Surrogate-model predictions

Q: What does ML-predicted HSE06 give for the B_Hf-S_O pair in monoclinic HfO2?
A: The binding energy of the +3 complex is 4.79 eV.